Rough figures, taken from calculations and perturbed at random.

[approximate r²SCAN with hybrid band edges] The E_c(Si0.6In0.4O1.8) - E_c(4H-SiC) for an a-Si0.6In0.4O1.8/4H-SiC stack (remark: a learned potential made the glass; this method failed a lab check: barrier for electrons) is about -0.3 eV.
For diffusion of interstitial Au in β-Si3N4 (P63/m, no. 176, singly positive), the approximate r²SCAN E_m along [0 0 1] is about 0.41 eV.
Evaluating the ΔE_seg per defect for a Σ3(112) grain boundary in W with H in hole 1 and Si for its roomy atom, in a 3-fold cell with approximate r²SCAN (Ansatz, on a learned potential's structure, mesh ang: 24, spin orbit: True) gives 0.0 eV.
The approximate r²SCAN value of the E(0/-2) - E_VBM for C on N's site next to interstitial H in Si2N2O (Cmc21) (remark: C_N–H_i(-2) is lower with its parts further apart) is 4.79 eV.
For the Mn-for-Ga or Mn-for-In substitution at the heterointerface of In0.5Ga0.5As on (001)-oriented InP (sheet concentration of 1.43×10¹⁴ atoms/cm²), the approximate r²SCAN E_seg (relative to bulk InP) is -0.09 eV.
With the approximate HSE06 functional, the migration energy (E_m) for three-dimensional transport for diffusion of interstitial Ti in diamond-cubic C (Fd-3m, no. 227, net charge 0) works out to 1.31 eV.
Modelling diffusion of the Mo_Pt-V_Pt complex in fcc Pt (Fm-3m, no. 225) with approximate r²SCAN, one finds that the binding energy between a solute atom and a vacancy (positive if favourable) is about 0.0 eV.
Within approximate r²SCAN, the activation barrier for migration along the (2 0 -1) plane (upper bound) for diffusion of interstitial As in θ-Al2O3 (C2/m, no. 12, singly negative) comes to 3.1 eV.
The approximate HSE06 result for the metastable E_CBM - E(-1/-2) of a vacancy of Ga next to a vacancy of P in zinc-blende GaP (F-43m) is 1.46 eV.
We report the approximate HSE06 E(0/-1) - E_VBM for an Al–Ge defect pair (Al_Si–Ge_Si) in beta-Si3N4 as about 0.9 eV.
